# Neural-network predictions for known or invented materials

Compound  Symmetry  Method  Predicted bandgap energy [eV]
ScBr2F  C2/m  ML-HSE06+D3  4.25